Estimates, from a fitted model

yeah Co0.94Si0.06 has an ML-estimated elastic constant C44 of 167 GPa